Predictions of a model fitted to DFT for real and hypothetical materials (not calculations)

Calculations on Ge7IrO16 (Pmna) with ML-DFT-r2SCAN yield a formation energy from the elements of -1.7 eV atom⁻¹.

With ML-r²SCAN+rVV10, we obtain for Cs3Gd2Sc7Sb12 (C2/m) a formation energy from the elements of -1.0 eV atom⁻¹.

With ML-r²SCAN+U, we obtain for NiTaO3 (Fddd) a formation energy from the elements of -2.3 eV atom⁻¹.

With ML-DFT-r2SCAN, we obtain for Pt3Ga2Sn (Cmmm) a formation energy from the elements of -0.5 eV atom⁻¹.